# Properties predicted by machine learning (not simulated directly)

Crystal & Symmetry & Method & Result \\
\hline
tetragonal BaNiRuP$_{2}$ & I$\bar{4}$m2, #119 & ML-r²SCAN & plasma frequency 3.87 eV \\
orthorhombic Ti$_{2}$IrGa & Cmmm, #65 & ML-r²SCAN+rVV10, from the Fermi surface & mean plasma frequency 4.28 eV \\
monoclinic La$_{6}$AlIn$_{3}$S$_{2}$ & C2/m, #12 & ML-r²SCAN+rVV10 & plasma frequency 2.14 eV \\
Pd4Zn2InGa & Pmm2 & ML-r²SCAN & plasma frequency 6.77 eV \\
hexagonal CaAl & P6$_{3}$/mmc, #194 & ML-r²SCAN & plasma frequency 2.71 eV \\
triclinic La$_{6}$AlGa$_{12}$Pd & P1, #1 & ML-r²SCAN & plasma frequency 2.20 eV \\
Hf3V & P4/mbm & ML-r²SCAN & plasma frequency 2.29 eV \\
monoclinic Co$_{6}$GaGe & Pm, #6 & ML-r²SCAN & plasma frequency 5.03 eV \\
hexagonal Co$_{2}$NiIr$_{3}$ & P$\bar{6}$2m, #189 & ML-r²SCAN & plasma frequency 4.69 eV \\
cubic LaCaCd$_{4}$ & F$\bar{4}$3m, #216 & ML-r²SCAN & plasma frequency 3.99 eV \\
orthorhombic CaPd$_{3}$Ge & Fmm2, #42 & ML-r²SCAN & plasma frequency 3.50 eV \\
Ca3Cu6Ag2IrPd8 & P-4m2 & ML-r²SCAN & plasma frequency 3.42 eV \\
hexagonal TiNiAs$_{2}$Rh$_{2}$ & P$\bar{6}$, #174 & ML-r²SCAN & plasma frequency 2.15 eV \\
tetragonal Ti$_{4}$TaFe$_{5}$ & P4/mmm, #123 & ML-r²SCAN & plasma frequency 3.86 eV \\
hexagonal Y$_{2}$NiSi & P6$_{3}$/m, #176 & ML-r²SCAN & plasma frequency 1.91 eV \\
monoclinic Co$_{2}$Al$_{9}$ & P2$_{1}$/c, #14 & ML-r²SCAN & plasma frequency 3.15 eV \\